Estimated by a model fitted to DFT

formula; theory; remark; work of separation [J/m2]
P-62m Pd2Si(0001) on Fdd2 PdF4(110); ML-estimated r2SCAN+rVV10; this method failed a lab check: work of separation; 3.3
Pm-3m MgPd(110) on Fm-3m Ar(110); ML-estimated r2SCAN+rVV10; this method failed a lab check: work of separation; 0.2
Ti5Al2C3(0001) [R-3m]/Rb2Te(111) [Fm-3m]; ML-estimated r2SCAN+rVV10; this method failed a lab check: work of separation; 0.8
K(110) on SrF2(110) (fluorite structure); ML-estimated r2SCAN+rVV10; this method failed a lab check: a work of adhesion's change between two substrates; 0.3
P63/mmc Ti(10-11) on P4/mmm MnPd(001); ML-estimated r2SCAN+rVV10; -; 4.5
LaRh2(100) [Fd-3m]/Nb4AlC3(0001) [P63/mmc]; ML-estimated r2SCAN+rVV10; -; 3.9
TiSb2(101) [I4/mcm]/MgMoO4(110) [C2/m]; ML-estimated r2SCAN+rVV10; this method failed a lab check: work of separation; 0.7
Ru5Si3(010) [Pbam]/Ca2Ge(001) [Pnma]; ML-estimated r2SCAN+rVV10; this method failed a lab check: work of separation; 2.4
R-3m HgIn(10-14) on R-3m RbSmO2(10-14); ML-estimated r2SCAN+rVV10; this method failed a lab check: work of separation; 0.7
TiO(20-1) [C2/m]/LiH(100) [Fm-3m]; ML-estimated r2SCAN+rVV10; this method failed a lab check: work of separation; 1.5
Ru5Si3(100) [Pbam]/Y6WO12(11-20) [R-3]; ML-estimated r2SCAN+rVV10; this method failed a lab check: work of separation; 1.8
I41/amd Zr9S2(001) on P4/mmm K2PtCl4(001); ML-estimated r2SCAN+rVV10; this method failed a lab check: work of separation; 1.6
C-ended W2C(110)/Ir(111) interface; ML-estimated r2SCAN+rVV10; this method has passed no lab check, and failed one on pairs that react; 3.8
Ag3Sn(001) [Pmmn]/Bi2Ti4O11(100) [C2/c]; ML-estimated r2SCAN+rVV10; this method failed a lab check: work of separation; 0.3
MoO2(100) [P21/c]/BaZnO2(0001) [P3121]; ML-estimated r2SCAN+rVV10; this method failed a lab check: work of separation; 1.6
HfIr3(100) [Pm-3m]/Sr2Nb2O7(010) [Cmc21]; ML-estimated r2SCAN+rVV10; this method failed a lab check: work of separation; 1.7
CoPt(001) [P4/mmm]/BaPdS2(010) [Cmcm]; ML-estimated r2SCAN+rVV10; this method failed a lab check: work of separation; 2
MoO2(10-1) [P21/c]/Mo5Ge3(101) [I4/mcm]; ML-estimated r2SCAN+rVV10; -; 2.5
ZrGe(001) [Pnma]/Mo5Ge3(110) [I4/mcm]; ML-estimated r2SCAN+rVV10; -; 2.9
YGe(111) [Cmcm]/RuO2(101) [P42/mnm]; ML-estimated r2SCAN+rVV10; -; 3
YbIn(110) [Pm-3m]/GaSe(0001) [P63/mmc]; ML-estimated r2SCAN+rVV10; this method failed a lab check: work of separation; 0.7
Al(110) [Fm-3m]/BaBiO3(010) [C2/m]; ML-estimated r2SCAN+rVV10; this method failed a lab check: work of separation; 2.8
R32 Ni3S2(10-11) on R-3m NiCl2(0001); ML-estimated r2SCAN+rVV10; this method failed a lab check: work of separation; 0.3
Ho(0001) [P63/mmc]/RbHoSe2(10-14) [R-3m]; ML-estimated r2SCAN+rVV10; this method failed a lab check: work of separation; 1.2